A fitted model's guesses for known or invented materials.

SmBO3 (samarium borate) (space group P-1), (001) surface plane by ML-r²SCAN+U (remark: 4f levels left out) → E_vac − E_VBM 6.40 eV
Pt3P2O8 (space group P21/c), Pt–P antisite pair, charge: 0 by ML-r2SCAN → antisite pair formation energy (nearby sites) 6.24 eV
glassy AlC (atomic ratio Al:C = 53:47, 2.505 g/cm3) by ML-r2SCAN (remark: a learned potential made the glass) → dielectric constant κ (static) 13.8
Cu2Pt6Al (space group Fmmm), neutral Al vacancy, Al-rich by ML-r2SCAN → formation energy 3.64 eV
P63/mmc Ta2AlC(0001) on P4mm BaTiO3(110) by ML-r²SCAN+rVV10 with HSE06 band edges (remark: this method failed a lab check) → Schottky barrier to the conduction band 0.02 eV
Pt5Ag4Co5Y2(310) surface (space group I4/m) by ML-r2SCAN → surface energy σ 1.48 J m-2
amorphous Si36As4Te60 by an ML model of a learned potential → mass density 4.20 g cm⁻³
amorphous Y61Se39 oxynitride with 19% N by ML-r2SCAN (remark: a learned potential made the glass) → E_form -2.59 eV atom⁻¹
a-Ga0.6Si0.4O1.7 in contact with 4H-SiC by ML-r²SCAN with hybrid band edges (remark: a learned potential made the glass; this method failed a lab check) → conduction band offset ΔE_c (positive if lower in the semiconductor) 0.16 eV
In0.9375Al0.0625As0.5625P0.4375/In0.875Al0.125As0.5625P0.4375 on InP(001) by ML-HSE06 + spin-orbit coupling (remark: this method failed a lab check) → conduction band offset ΔE_c (positive if lower in the first layer) 0.09 eV
Au8H8Br2CoN2S2(010) surface (space group C2/c), from the bulk band edges by ML-HSE06 → E_vac − E_VBM 5.89 eV
CaSe (calcium selenide) (space group Pm-3n), (110) surface plane by ML-r²SCAN+rVV10 → surface energy σ 0.40 J m-2
PtCoO2/H-terminated diamond(100) stack by ML-r²SCAN with HSE06 band edges (remark: this method failed a lab check) → Schottky barrier to the conduction band 4.91 eV
Mn4CN (space group I-4m2), (001) surface by ML-r2SCAN → surface energy σ 1.43 J m-2
SrSnP2O8(40-1) surface (space group C2/m) by ML-r²SCAN+rVV10 → E_vac − E_VBM 7.56 eV
glassy SbTeS (atomic ratio Sb:Te:S = 15:30:55) by ML-HSE06 (remark: a learned potential made the glass) → estimated E_g excluding tail states 1.62 eV